These calculated values have been blurred a little, so none is exact.

This section concerns the AlAs1−xSbx (x = 0.0625)/AlxGa1−xAs (x = 0.5625) heterojunction, (001) orientation, at the in-plane lattice constant of GaAs, whose E_c(Al0.5625Ga0.4375As) - E_c(AlAs0.9375Sb0.0625) in approximate HSE06 with spin–orbit coupling is about 0.3 eV.
Within approximate HSE06 with spin–orbit coupling, the E_v(ZnS0.4375Te0.5625) - E_v(Zn0.5Cd0.5S) for the ZnS1−xTex (x = 0.5625)/ZnxCd1−xS (x = 0.5) heterojunction, (001) orientation, at the in-plane lattice constant of ZnSe comes to about 1.37 eV.
The approximate r²SCAN with HSE06 band edges data give the p-type Schottky barrier for Ti3Ir on amorphous Al2O3 (remark: a learned potential made the glass; doubtful) as 4.68 eV.
We consider a pair made of the Si vacancy and a B substitutional on C (VSi–BC) in 4H-SiC (remark: B_C–v_Si can rearrange into a lower defect), for which the approximate HSE06 metastable charge-state transition level (+1/+2) under the CBM is 3.52 eV.
System: the In0.5Al0.5P/In0.5Ga0.5P(001) heterostructure with an interfacial P atom replaced by O (2D concentration of 1.55×10¹⁴ atoms per cm²); functional: approximate HSE06; energy of segregation to the interface from within In0.5Al0.5P: 0.0 eV.
Going by approximate r2SCAN, the association energy (positive = bound) for Ge_{Al} (q = +1) + Ti_{Al} (q = 0) → (Ge_{Al}-Ti_{Al}) (q = +1) for a pair made of a Ti substitutional on Al and a Ge substitutional on Al (TiAl–GeAl) in AlN should be 0.26 eV.
Note that the approximate r²SCAN+rVV10 with HSE06 band edges n-type Schottky barrier for a TiSi2(010) [Cmcm] contact to chalcopyrite CuAlTe2(110) (remark: this method failed a lab check: a barrier's change between two metals on one substrate) is 1.85 eV.
Q: What is the approximate r²SCAN (VASP, relaxed) n-SBH change for the B-doped a-Ti0.50Si0.50/Si contact (sample 14, dopant on Si site 1 in plane 2, with 4 Si neighbors)? A: 0.03 eV.
This section concerns the SiC(110) [F-43m]/monoclinic Ga2O3(100) heterointerface, whose E_c(SiC) - E_c(Ga2O3) in approximate r²SCAN+rVV10 with HSE06 band edges is about 0.94 eV.
[approximate r2SCAN] The energy of segregation to the interface from within Al0.5Ga0.5As for In in place of Al or Ga at the interface of Al0.5Ga0.5As on GaAs(001) (1.56×10¹⁴ per cm²) is 0.04 eV.
As for Sr migration by the vacancy mechanism in HfO2 (Pca21, polar orthorhombic, on Hf's site, paired with a vacancy of Hf, charge -6), the max. E_TS over solute jumps with approximate r2SCAN comes out at 3.0 eV.
The approximate HSE06 (Ansatz, unrelaxed) data give the segregation energy relative to the bulk for B substituting for Si in plane 2 (site 5, 4 Si neighbors) at the a-Ti0.50Si0.50/Si interface, wide sample 6 as about -0.8 eV.
With approximate HSE06, the charge-state transition level (0/+1) referenced to the VBM for a pair made of a Zr substitutional on Hf and a La substitutional on Hf (ZrHf–LaHf) in HfO2 (Pca21) (remark: the host may rearrange around La_Hf–Zr_Hf(+1)) is 0.31 eV.
Within the approximate r2SCAN approximation, the metastable acceptor ionization energy (-1/0) for Sr on La's site next to a vacancy of La in hexagonal La2O3 (P-3m1) (remark: the host may rearrange around Sr_La–v_La(0)) takes the value about 0.5 eV.
The entry for Mg on Hf's site next to Sn on Hf's site in monoclinic HfO2 (P21/c) records the approximate r2SCAN association energy (positive = bound) for Mg_{Hf} (q = -2) + Sn_{Hf} (q = 0) → (Mg_{Hf}-Sn_{Hf}) (q = -2) as about 0.4 eV.
With exchange and correlation described by approximate HSE06, the association energy (positive = bound) for neutral defects for S on As's site next to Zn on Ga's site in zinc-blende GaAs (F-43m) is about 1.68 eV.
The approximate HSE06 data give the association energy (positive = bound) for neutral defects for a pair made of a N substitutional on O and a F substitutional on O (NO–FO) in o-HfO2 (Pca21) as about 3.98 eV.
